Neural-network predictions for possibly hypothetical materials:

ML-DFT-r2SCAN run on NbPd2Si2 (I4/mmm) finished: σ_abs/V for a small spherical nanoparticle in water at λ = 700–1350 nm = 5.25 μm²/μm³